Estimates, from a fitted model

ML-estimated elastic stiffness constant C11 [GPa]:
Ag0.97Au0.03 [Fm-3m] | 126
Sc3Nb2 | 118
Nd0.25Er0.75 | 73
K3DyBr6 | 28.7
Co0.96W0.04Si2 | 260
Zr0.7Sc0.3O1.9259 | 332
Pt0.93Ir0.07 [Fm-3m] | 351
OCl | 10.0